Estimates for ideal, clean interfaces

We ran estimated r²SCAN+rVV10 on the Al(111) (Fm-3m)/Mo3Ge(111) (Pm-3n) interface and found that its work of separation is 3.84 J/m². When the TiGe2(111) (Fddd)/Ti2O(10-10) (P-3m1) interface is calculated with estimated r²SCAN+rVV10, the work of separation is 3.75 J/m². We ran estimated r²SCAN+rVV10 on the YZn(111) (Pm-3m)/LaP(100) (Fm-3m) interface (remark: this method failed a lab check: work of separation) and found that its work of separation is 1.71 J/m². When the Re(0001) (P63/mmc)/NaBiO3(0001) (R-3) interface is calculated with estimated r²SCAN+rVV10 (remark: this method failed a lab check: work of separation), the work of separation is 4.58 J/m². We ran estimated r²SCAN+rVV10 on Be(0001) on Ta2C(01−11) (anti-CdI2 structure) (remark: this method has passed no lab check, and failed one on pairs that react) and found that its work of separation is 3.69 J/m². When the Fe(100) (Im-3m)/NaYS2(10-14) (R-3m) interface is calculated with estimated r²SCAN+rVV10 (remark: this method failed a lab check: work of separation), the work of separation is 1.3 J/m². We ran estimated r²SCAN+rVV10 on I-42m Ag2BaGeS4(001) on Pm-3m SrZrO3(100) and found that its work of separation is 0.65 J/m². When the AlTaO4(010) (Pbcn)/PbTe(100) (Fm-3m) interface is calculated with estimated r²SCAN+rVV10, the work of separation is 0.74 J/m². When the TaN-terminated ε-TaN-structured TaN(0001)/Ca(111) interface is calculated with estimated r²SCAN+rVV10 (remark: this method has passed no lab check, and failed one on pairs that react), the work of separation is 3.31 J/m². When the AuSn(0001) (P63/mmc)/HfSe2(0001) (P-3m1) interface is calculated with estimated r²SCAN+rVV10 (remark: this method failed a lab check: work of separation), the work of separation is 0.55 J/m². We ran estimated r²SCAN+rVV10 on the CsBr(110) (Pm-3m)/ZnTiO3(10-14) (R-3) interface and found that its work of separation is 0.49 J/m². We ran estimated r²SCAN+rVV10 on the GeTe(111) (Fm-3m)/BaZrO3(100) (Pm-3m) interface and found that its work of separation is 0.74 J/m². We ran estimated r²SCAN+rVV10 on the CsAuCl3(001) (I4/mmm)/Cs2ZrCl6(100) (Fm-3m) interface and found that its work of separation is 0.46 J/m². We ran estimated r²SCAN+rVV10 on the Ti3InN(111) (Pm-3m)/Ir2P(111) (Fm-3m) interface and found that its work of separation is 4.36 J/m². When the LaOF(100) (P4/nmm)/CuGaSe2(101) (I-42d) interface is calculated with estimated r²SCAN+rVV10, the work of separation is 0.51 J/m². We ran estimated r²SCAN+rVV10 on F-43m ZnTe(110) on Fd-3m Ca2Ta2O7(110) and found that its work of separation is 0.35 J/m².